Estimated by a model fitted to DFT

When Hf2Te(001) on a BiOF(001) substrate is calculated with ML-predicted r²SCAN+rVV10 (remark: this method failed a lab check: work of separation), the interface separation energy is 0.88 J/m2. We ran ML-predicted r²SCAN+rVV10 on Ca(111) on top of CuAl2-type Ni2B(112) (remark: this method has passed no lab check, and failed one on pairs that react) and found that its work of interfacial separation per unit area is 3.09 J/m2. We ran ML-predicted r²SCAN+rVV10 on P213 PdGa(100) on Pn-3m Ag2O(100) (remark: this method failed a lab check: work of separation) and found that its interface separation energy is 2.58 J/m2. We ran ML-predicted r²SCAN+rVV10 on ZrGe2(010) on an Y2BiO2(001) substrate and found that its interface separation energy is 3.38 J/m2.